Estimated by a model fitted to DFT

## α-GaN, complex of indium on the gallium site and a gallium vacancy
ML-predicted HSE06 results
remark: shallow levels aren't counted
thermodynamic charge transition level (0/-1) from the valence band: 1.39 eV

## α-Al2O3, C on O's site next to interstitial F
ML-estimated HSE06 results
binding energy at E_F = the conduction band's bottom: -0.14 eV

## 4H-SiC [P63mc], vanadium (V, which isn't a vacancy) on Si's site next to W on Si's site
ML-estimated HSE results
E_bind for (vanadium_Si–W_Si)[+] from vanadium_Si[0] + W_Si[+] (energy released on pairing): 0.66 eV

## polar orthorhombic HfO2, nearest-neighbour pair of Ti substituting for Hf and Be occupying one Hf site
ML-predicted HSE06 results
equilibrium binding energy at mid-gap: 0.33 eV

## cubic Sc2O3 [Ia-3], Ca on Sc's site next to Re on Sc's site
ML-predicted HSE06 results
binding energy (positive if they attract) (Ca_Sc(-1) + Re_Sc(-2) → Ca_Sc–Re_Sc(-3)): -0.35 eV

## monoclinic ZrO2 [P21/c], Ca on Zr's site next to interstitial vanadium (V, which isn't a vacancy)
ML-predicted DFT-HSE06 results
remark: shallow levels aren't counted
transition level ε(2-/-) measured from the VBM: 4.48 eV

## cubic GaAs, interstitial Cl atom as a nearest neighbour of a single Hf atom replacing Ga
ML-estimated HSE06 results
pair binding energy at total charge 0: 0.68 eV